{"formula": "BC7Ti8", "sg": "No. 225", "xc": "ML-r2SCAN", "DOS at the Fermi level [per eV per atom]": 0.245}